Within ML-r²SCAN with HSE06's shift, Al-Si-Na-O glass (cation ratio Al:Si:Na = 42:31:27) (remark: a learned potential made the glass; this method failed a lab check) is found to have a predicted Tauc gap of 5.75 eV.
Within ML-r²SCAN with HSE06's shift, Ge34.2Bi1.4O52.2N12.2 glass (remark: a learned potential made the glass; this method failed a lab check) is found to have a predicted Tauc gap of 3.83 eV.
Al34.4Mg5B2.5O53.4N4.6 glass was studied in ML-r²SCAN with HSE06's shift (remark: a learned potential made the glass; this method failed a lab check), where its predicted Tauc gap equals 5.13 eV.
Within ML-r²SCAN with HSE06's shift, Al-K-Zn-O glass (cation ratio Al:K:Zn = 48:34:18) (remark: a learned potential made the glass; this method failed a lab check) is found to have a predicted Tauc gap of 3.97 eV.